AgK3Sr2Sb4 (P-4m2, #115); ML-DFT (r2SCAN); ħω_p: 2.81 eV
Pd2GaInTa2Mg2 (I-4, #82); ML-DFT (r2SCAN); ħω_p: 1.94 eV
PdRhP (F-43m, #216); ML-DFT (r2SCAN); ħω_p: 5.44 eV
Sc5La3Ca3Ge5 (P-62m, #189); ML-DFT (r2SCAN); ħω_p: 1.37 eV
Cu3Sn2As (P63/mmc, #194); ML-DFT (r2SCAN); ħω_p: 6.82 eV
CuSi2 (Fm-3m, #225); ML-r2SCAN, from the Fermi surface; average plasma frequency: 8.76 eV
LaCuZnGa (F-43m); ML-DFT (r2SCAN); ħω_p: 5.79 eV
SnTlAs2 (R-3m, #166); ML-DFT (r2SCAN); ħω_p: 6.88 eV
Ti2HfTe (Pnma, #62); ML-DFT (r2SCAN); ħω_p: 1.95 eV
TiSc3Au8 (R3m); ML-DFT (r2SCAN); ħω_p: 2.88 eV
Rh4Sr2GeAs3 (P-4m2, #115); ML-DFT (r2SCAN); ħω_p: 3.71 eV
Ga7AuLa2 (P3m1, #156); ML-DFT (r2SCAN); ħω_p: 2.83 eV
Ti2NbRu3 (R3m); ML-DFT (r2SCAN); ħω_p: 3.89 eV
Ir2Zr3Rh2 (C2/m, #12); ML-DFT (r2SCAN); ħω_p: 3.53 eV
Ni2MgPr2 (P4/mbm, #127); ML-DFT (r2SCAN); ħω_p: 3.25 eV
Sr2GaSn2 (C2/m); ML-DFT (r2SCAN); ħω_p: 1.77 eV
UBiS2 (R-3m, #166); ML-DFT (r2SCAN); ħω_p: 3.79 eV
RuCuCa2O6 (I4/m, #87); ML-r2SCAN+U; ħω_p: 1.43 eV
SnAu3 (Pmm2); ML-r2SCAN+rVV10; ħω_p: 7.10 eV
BiY4Se3 (Cmmm, #65); ML-r2SCAN+rVV10, from the Fermi surface; average plasma frequency: 3.85 eV
Rh3Pt3Zn2Ca (R3m, #160); ML-DFT (r2SCAN); ħω_p: 4.09 eV
Pd2SrBaP2 (P-3m1, #164); ML-DFT (r2SCAN); ħω_p: 4.62 eV
B5CN4 (I-4m2); ML-DFT (r2SCAN); ħω_p: 4.11 eV
Rh6PtMo (P1, #1); ML-DFT (r2SCAN); ħω_p: 4.63 eV